Predictions of a model fitted to DFT for known or invented materials

When Er2Au2In intermetallic (space group P4/mbm, No. 127) is calculated with ML-r2SCAN, the interband part of Im ε(ω) at a photon energy of 0.75 eV is 48.4.
When YPd6Cu5 intermetallic (space group Cmmm, No. 65) is calculated with ML-r2SCAN, the interband part of Im ε(ω) at a photon energy of 0.75 eV is 34.0.